A neutral Bi vacancy (V_Bi) in orthorhombic bismuth oxyselenide (Bi2O2Se) (Pnnm) (bismuth-rich environment) was studied in ML-r2SCAN meta-GGA, where its E_form equals 3.7 eV. A neutral Se vacancy in Ta2W3O10(SeO3)2 (C2/c) (Se-rich) was studied in ML-r2SCAN+rVV10, where its E_form equals 1.3 eV. Within ML-r2SCAN meta-GGA, a neutral Ga vacancy (V_Ga) in orthorhombic LiGa2P8N (P212121) (gallium-rich environment) is found to have an E_form of 2.9 eV. A neutral Sb vacancy (V_Sb) in rhombohedral Ti2CSb (R-3m) (antimony-rich environment) was studied in ML-r2SCAN meta-GGA, where its E_form equals 0.7 eV. A neutral F vacancy (V_F) in tetragonal RbGaF4 (P41212) (fluorine-rich environment) was studied in ML-r2SCAN meta-GGA, where its E_form equals 5.4 eV. Within ML-r2SCAN meta-GGA, a neutral O vacancy (V_O) in orthorhombic BaSrRuNbO6 (Fddd) (oxygen-rich environment) is found to have an E_form of 4.7 eV. A neutral O vacancy (V_O) in orthorhombic Ba2LaAgTi4O12 (Amm2) (oxygen-rich environment) was studied in ML-GGA-PBEsol, where its E_form equals 4.3 eV. A neutral Te vacancy (V_Te) in trigonal Mn2Sb4Te4Rh5 (P-3m1) (tellurium-rich environment) was studied in ML-r2SCAN meta-GGA, where its E_form equals 2.4 eV. Within ML-r2SCAN meta-GGA, a neutral Sn vacancy (V_Sn) in tetragonal ScNi2Sn (P4/mmm) (tin-rich environment) is found to have an E_form of 2.0 eV. A neutral Ni vacancy (V_Ni) in trigonal Ta3MnNi8 (P3m1) (nickel-rich environment) was studied in ML-r2SCAN meta-GGA, where its E_form equals 1.9 eV. A neutral Nb vacancy (V_Nb) in orthorhombic Nb4SiN2 (Cmcm) (niobium-rich environment) was studied in ML-r2SCAN meta-GGA, where its E_form equals 1.6 eV. Within ML-r2SCAN+rVV10, a neutral Se vacancy in Bi3Te2Se (P-3m1) (Se-rich) is found to have an E_form of 2.1 eV. Within ML-HSE06 hybrid DFT, a neutral O vacancy in ScTaO4 (I41/amd) (O-rich) is found to have an E_form of 5.9 eV. Within ML-r2SCAN meta-GGA, a neutral N vacancy (V_N) in monoclinic NbHf5N4 (C2/m) (nitrogen-rich environment) is found to have an E_form of 3.5 eV. A neutral N vacancy (V_N) in tetragonal Zr4TiN5 (I4/mmm) (nitrogen-rich environment) was studied in ML-r2SCAN meta-GGA, where its E_form equals 2.9 eV. A neutral S vacancy (V_S) in rhombohedral InTe4S8 (R3m) (sulfur-rich environment) was studied in ML-r2SCAN meta-GGA, where its E_form equals 0.2 eV. Within ML-r2SCAN meta-GGA, a neutral C vacancy in Ti3TaC3 (Pm-3m) (C-rich) is found to have an E_form of 1.4 eV. Within ML-r2SCAN meta-GGA, a neutral Ru vacancy (V_Ru) in cubic CuWRu2 (Fm-3m) (ruthenium-rich environment) is found to have an E_form of 2.1 eV. A neutral B vacancy (V_B) in monoclinic Si3BAs5 (C2/m) (boron-rich environment) was studied in ML-r2SCAN+rVV10, where its E_form equals 1.7 eV. Within ML-r2SCAN meta-GGA, a neutral Ga vacancy (V_Ga) in orthorhombic Mn4ZnGa3 (Pmmm) (gallium-rich environment) is found to have an E_form of 1.8 eV. Within ML-r2SCAN meta-GGA, a neutral O vacancy (V_O) in trigonal RbMnAtO6 (P312) (oxygen-rich environment) is found to have an E_form of 0.9 eV. A neutral Li vacancy (V_Li) in cubic LiInC4N4 (P-43m) (lithium-rich environment) was studied in ML-r2SCAN meta-GGA, where its E_form equals 6.1 eV. Within ML-r2SCAN meta-GGA, a neutral S vacancy in Sb2S (R-3m) (S-rich) is found to have an E_form of 1.3 eV. A neutral Sc vacancy (V_Sc) in cubic SmScAgTl (F-43m) (scandium-rich environment) was studied in ML-r2SCAN meta-GGA, where its E_form equals 0.9 eV. A neutral N vacancy (V_N) in orthorhombic Nb3GeN (Cmcm) (nitrogen-rich environment) was studied in ML-r2SCAN meta-GGA, where its E_form equals 2.4 eV. A neutral F vacancy (V_F) in trigonal CaAgIrF6 (P-31c) (fluorine-rich environment) was studied in ML-r2SCAN meta-GGA, where its E_form equals 4.2 eV. Within ML-r2SCAN+rVV10, a neutral S vacancy (V_S) in rhombohedral CdAl4Sb4S (R3m) (sulfur-rich environment) is found to have an E_form of 3.5 eV. A neutral O vacancy (V_O) in monoclinic Ag2Ti3O7 (P21/m) (oxygen-rich environment) was studied in ML-r2SCAN meta-GGA, where its E_form equals 3.5 eV. A neutral O vacancy (V_O) in monoclinic lithium tungsten oxide (Li2WO4) (C2/m) (oxygen-rich environment) was studied in ML-r2SCAN meta-GGA, where its E_form equals 5.3 eV. Within ML-r2SCAN meta-GGA, a neutral Ru vacancy (V_Ru) in rhombohedral RuRh2PtGa4 (R-3m) (ruthenium-rich environment) is found to have an E_form of 0.2 eV. A neutral Cr vacancy (V_Cr) in cubic CuAlCr4Te8 (F-43m) (chromium-rich environment) was studied in ML-r2SCAN+rVV10, where its E_form equals 2.2 eV. A neutral Mg vacancy in ZrMgCu2 (P63/mmc) (Mg-rich) was studied in ML-r2SCAN meta-GGA, where its E_form equals 1.7 eV.